Within ML-r2SCAN+rVV10 with HSE06 band edges, a film of cubic K2O(110) on cubic CeO2(110) is found to have a ΔE_v (K2O relative to CeO2) of 1.12 eV.